Estimates for ideal, clean interfaces

{"formula": "Im-3m Na(100) on Cmc21 Sr2Nb2O7(010)", "xc": "ML-predicted r²SCAN+rVV10", "remark": "this method failed a lab check: work of separation", "work of separation [J/m²]": 0.7}
{"formula": "hexagonal chromium antimonide (0001) grown on rhombohedral magnesium titanate (01-12)", "xc": "ML-predicted r²SCAN+rVV10", "remark": "this method failed a lab check: work of separation", "work of separation [J/m²]": 1.7}
{"formula": "fcc copper(110) grown on hexagonal cobalt(0001)", "xc": "ML-predicted r²SCAN+rVV10", "work of separation [J/m²]": 3.2}
{"formula": "monoclinic titanium monoxide (001) grown on α-Al(111)", "xc": "ML-predicted r²SCAN+rVV10", "work of separation [J/m²]": 1.9}
{"formula": "fcc copper(110) grown on cubic calcium(111)", "xc": "ML-predicted r²SCAN+rVV10", "work of separation [J/m²]": 2.4}
{"formula": "tetragonal copper dialuminide (211) grown on orthorhombic BaCu2S2(001)", "xc": "ML-predicted r²SCAN+rVV10", "remark": "this method failed a lab check: work of separation", "work of separation [J/m²]": 2.2}
{"formula": "orthorhombic AuSn4(010) grown on rutile-type iridium oxide (100)", "xc": "ML-predicted r²SCAN+rVV10", "work of separation [J/m²]": 2}
{"formula": "antiperovskite Ti3AlC(100) grown on hexagonal beryllium(10-11)", "xc": "ML-predicted r²SCAN+rVV10", "work of separation [J/m²]": 3.1}
{"formula": "cubic niobium-tin(111) grown on cubic rubidium hexachlorotellurate (111)", "xc": "ML-predicted r²SCAN+rVV10", "remark": "this method failed a lab check: work of separation", "work of separation [J/m²]": 1.6}
{"formula": "orthorhombic dimolybdenum carbide (111) grown on orthorhombic silver metagermanate (001)", "xc": "ML-predicted r²SCAN+rVV10", "remark": "this method failed a lab check: work of separation", "work of separation [J/m²]": 3.1}
{"formula": "inverse perovskite Ti3InN(100) grown on hexagonal PtSb(10-10)", "xc": "ML-predicted r²SCAN+rVV10", "work of separation [J/m²]": 2.2}
{"formula": "cubic SrHg(100) grown on tetragonal tin(100)", "xc": "ML-predicted r²SCAN+rVV10", "work of separation [J/m²]": 1.5}
{"formula": "bct protactinium(101) grown on hexagonal zirconium(0001)", "xc": "ML-predicted r²SCAN+rVV10", "work of separation [J/m²]": 3.4}
{"formula": "Ga(010) on Al-ended Ti2AlC(0001) (211 MAX structure)", "xc": "ML-predicted r²SCAN+rVV10", "remark": "this method has passed no lab check, and failed one on pairs that react", "work of separation [J/m²]": 2}
{"formula": "CrB-type nickel monoboride (010) grown on cubic LaNi2(110)", "xc": "ML-predicted r²SCAN+rVV10", "work of separation [J/m²]": 3.3}
{"formula": "cubic lead telluride (100) grown on tetragonal tin dioxide (100)", "xc": "ML-predicted r²SCAN+rVV10", "work of separation [J/m²]": 0.5}
{"formula": "Fm-3m PaAs(100) on P-421m BaS3(100)", "xc": "ML-predicted r²SCAN+rVV10", "remark": "this method failed a lab check: work of separation", "work of separation [J/m²]": 1.9}
{"formula": "cubic hafnium nitride (100) grown on cubic argon(111)", "xc": "ML-predicted r²SCAN+rVV10", "remark": "this method failed a lab check: work of separation", "work of separation [J/m²]": 0.2}
{"formula": "B2 PrHg(110) grown on monoclinic strontium metaniobate (010)", "xc": "ML-predicted r²SCAN+rVV10", "remark": "this method failed a lab check: work of separation", "work of separation [J/m²]": 1.4}
{"formula": "Pm-3m SrTl(110) on Immm V3B4(001)", "xc": "ML-predicted r²SCAN+rVV10", "work of separation [J/m²]": 2.3}
{"formula": "B2 thorium monotelluride (110) grown on cubic ScPt(110)", "xc": "ML-predicted r²SCAN+rVV10", "work of separation [J/m²]": 1.8}
{"formula": "Fm-3m Pd(100) on P63/mmc PdTe(10-10)", "xc": "ML-predicted r²SCAN+rVV10", "work of separation [J/m²]": 2.5}
{"formula": "cubic thorium dioxide (110) grown on tetragonal lanthanum oxybromide (001)", "xc": "ML-predicted r²SCAN+rVV10", "work of separation [J/m²]": 0.4}
{"formula": "potassium(110)/cubic perovskite-type SrVO3(110)", "xc": "ML-predicted r²SCAN+rVV10", "remark": "this method has passed no lab check, and failed one on pairs that react", "work of separation [J/m²]": 0.8}